Estimates, from a fitted model

# ML-estimated Young's modulus [GPa]; ML-estimated thermal conductivity κ [W/(m K)]
Ni4Sn5Pt: 138 46.5
Zr0.5Hf0.5N: 390 66
Ti2CSe: 264 21.2
Cs2Mn2Bi6Se3O14: 56 1.05
Ba2BeSbP: 55 1.30
Hf0.29Ti0.71: 118 17.9
V2GaC: 279 31.2
B0.33Te0.3216Ni0.0134Al0.335: 89 8.3
DyFe3(BiO3)4: 115 1.87
Br2O5: 28.3 2.19
Ta0.7Nb0.3C0.994: 503 48.3
Mo2Ti0.3N0.7: 280 18.0
Ru3C: 326 20.4
Ta0.58Ti0.42B: 512 56
Pr0.97Tb0.03: 37.8 9.1
EuCo: 52 5.5
Hf0.7Nb0.3B2: 556 89
Co0.64Zn0.36O: 162 5.6
Zr4Sn2SiC3: 203 19.4
Co0.92Cu0.08: 208 89
CCr2: 334 10.1
CePd3O4: 144 5.7
Fe2CuC (No. 194): 174 14.2
Er2Yb2Lu2Si5.7Ge0.3O21 (C2/m): 194 4.26
GeB6: 151 36.9
ordered Si0.75Sn0.25: 114 29.5
Eu0.81Tb0.19: 22.2 1.74
Ta0.04Fe0.96: 211 29.5
Gd2SrFe2O7: 186 3.47
HfNbTaTiRhC5: 373 13.2
PrHfTaTiNbC5: 360 15.7
HfRuSb: 152 10.4